Surrogate-model predictions for possibly hypothetical materials (not first-principles results):

Within ML-r²SCAN, BaAuN2 (R3, #146) (evaluated at temperature T = 300 K) is found to have an isotopically pure lattice thermal conductivity of 1.5 W/(m K).
Within ML-r²SCAN, the (01-11) facet of LiMgIn (P3m1, #156) is found to have a surface energy of 0.6 J/m².
The (0001) facet of WB2P2 (P6_3/mmc, #194) was studied in ML-r²SCAN, where its work function equals 5.7 eV.
Within ML-r²SCAN+rVV10 with HSE06 band edges, P-3m1 SrMg2Sb2(0001) on R-3m Ba2NF(01-12), fit 2 is found to have a valence offset (film less substrate) of 0.3 eV.
glassy Mg0.45Sn0.36Zr0.19O1.55 was studied in ML-r²SCAN+rVV10 (remark: a learned potential made the glass), where its Young's modulus equals 132 GPa.
Within ML-r²SCAN, glassy GeSrOxNy (Ge:Sr = 88:12, O:N = 86:14) (remark: a learned potential made the glass) is found to have a formation energy of -2.0 eV/atom.
Within ML-r²SCAN+rVV10, AgSc2O2(PO4) (P42/mcm) is found to have an estimated band gap of 2.7 eV.
a NaSbO3/CaHfO3 heterostructure (substrate: K0.5Ag0.5Ta0.75Sb0.25O3(001)) was studied in an ML model of a dielectric-dependent hybrid + SOC (remark: this method failed a lab check), where its hole barrier from the first layer into the second equals -0.3 eV.
SrZrGe2O7 (P2_1/c, #14) (evaluated at temperature T = 300 K) was studied in ML-r²SCAN, where its isotopically pure lattice thermal conductivity equals 2.9 W/(m K).
Within ML-r²SCAN, Dy2InGe2 (P4/mbm) is found to have a formation energy of -0.8 eV per atom.
Zr3In on O-terminated diamond(001) was studied in ML-r²SCAN with HSE06 band edges (remark: this method failed a lab check), where its electron barrier equals 3.2 eV.
glassy Ge20Se59Te21 was studied in ML-r²SCAN with HSE06's shift (remark: a learned potential made the glass; this method failed a lab check), where its estimated Tauc gap equals 1.3 eV.
Within ML-HSE, Pt2ZnTaO6 (Fm-3m) is found to have an estimated band gap of 0.0 eV.
Within ML-r²SCAN+rVV10, Ca9H15GdO12 (Cc) is found to have a hole mass of 10 m_e.
A Ca-on-Zn antisite (Ca_Zn) in CaZn3SiN4 (I4_1/a, #88) was studied in ML-DD-RSH-CAM (remark: further charges may be stable), where its transition level above valence band (+1/0) equals 0.5 eV.
Within ML-r²SCAN+rVV10, the (111) facet of strontium fluoride (SrF2) (Fm-3m, #225) (from the bulk band edges) is found to have an ionization potential of 8.4 eV.